Surrogate-model predictions for materials that may not exist

Pd51Ag2In3Ti6La8(111) slab (Cmm2) by ML-DFT-r2SCAN => WF 4.00 eV
Al3MgHf2Ca2Sr(112) slab (Cmcm) by ML-DFT (LDA) => WF 3.35 eV